ML estimates for possibly hypothetical materials (not first-principles results).

## rhombohedral Co3Ga4 (0001) surface (#166)
an ML model of the study of adsorption in HSE06+D4 (starting from r²SCAN's structures) results
adsorption energy of S by HSE06+D4: -1.30 eV

## orthorhombic Sc4Ta3NbPt4O24 (130) surface (#63)
ML-DFT (r2SCAN) results
ionization energy: 5.98 eV

## HfO2 with a Co3Mg metal gate
ML-DFT (r2SCAN) results
remark: a learned potential made the glass
unrelaxed work of separation: 2.21 J/m²

## Pnma LaAsTe(101) on P42/mnm ZnF2(110)
ML-r²SCAN+rVV10 with HSE06 band edges results
valence offset (film less substrate): 5.33 eV

## AlInAs2(100) [zincblende (110)]/CaO(100) heterointerface
ML-r²SCAN+rVV10 with HSE06 band edges results
valence offset (film less substrate): 2.25 eV

## monoclinic C11H18O3S2 (#5)
ML-DFT (r2SCAN) results
electronic permittivity: 2.59

## NbP(101) contact on SrHfO3(101)
ML-r²SCAN+rVV10 with HSE06 band edges results
remark: this method failed a lab check
electron barrier: 2.15 eV

## BeF2(10-11)/Hf2N2S(0001) heterointerface
ML-r²SCAN+rVV10 with HSE06 band edges results
valence offset (film less substrate): -5.64 eV

## amorphous Ta67Al33 oxide
ML-DFT (r2SCAN) results
remark: a learned potential made the glass
static dielectric constant: 13.8

## rhombohedral Ba3Ga4O9 (#148)
ML-DFT (r2SCAN) results
static permittivity: 12.9

## YTaO4(001)/trigonal SiO2(01-11) heterointerface, fit 2
ML-r²SCAN+rVV10 with HSE06 band edges results
valence offset (film less substrate): 0.59 eV

## orthorhombic LaPtZn3 (#63), point defect V_Zn^0, Zn-rich
ML-DFT (r2SCAN) results
defect formation energy: 1.06 eV